## silicon(110) contacted by rhenium, with Ge segregation
ML-r²SCAN results
interfacial energy γ: 0.94 J/m^2